According to ML-r2SCAN meta-GGA, Ti3V9Zn9WC7 in Amm2 has a bulk modulus B0 of 168 GPa. According to ML-r2SCAN meta-GGA, the Fe–V exchange defect in V4Fe2N in Fd-3m (charge: 0) has an energy cost of swapping two nearby atoms of 0.68 eV. According to ML-r2SCAN with HSE06 band edges, SiGe (110) with a CuSe2 overlayer (remark: this method failed a lab check) has an n-type Schottky barrier height of 0.52 eV. At the ML-r2SCAN with HSE06 band edges level, GaN (000-1) with a WGe2 overlayer (remark: this method failed a lab check) shows an n-type Schottky barrier height of 0.54 eV. At the ML-r2SCAN meta-GGA level, amorphous Sb78La13Ti9 oxide (remark: a learned potential made the glass) shows a predicted bandgap energy with band tails included of 2.65 eV. At the ML-r2SCAN+rVV10 level, P42/mnm SnO2 (100) grown on F-43m BeTe (100) (remark: this method failed a lab check) shows a work of interfacial separation of 1.52 J m-2. According to ML-r2SCAN meta-GGA, EuNi5In in Pnma has a bulk modulus B0 of 127 GPa. According to ML-HSE06 + spin-orbit coupling, the AlAs0.1875P0.8125/AlAs0.75P0.25 heterojunction (substrate: GaP(001)) (remark: this method failed a lab check) has a CBO (second layer − the first layer) of 0.06 eV.